Estimated by a model fitted to DFT

surrogate r²SCAN+rVV10 run on Ba2BiSbO6(10-14) (R-3)/LaLuO3(001) (Pnma) finished: W_sep = 2.41 J/m^2
surrogate r²SCAN+rVV10 run on Nb3B2(110) (P4/mbm)/CaBr2(110) (Pnnm) (remark: this method failed a lab check: work of separation) finished: W_sep = 0.74 J/m^2